Estimated by a model fitted to DFT

{"compound": "bixbyite In₂O₃", "system": "defect pair of In-site P and In-site Al", "method": "surrogate HSE", "E_b for (Al_In–P_In)•• from Al_In× + P_In•• (> 0 is attractive) [eV]": 0.35}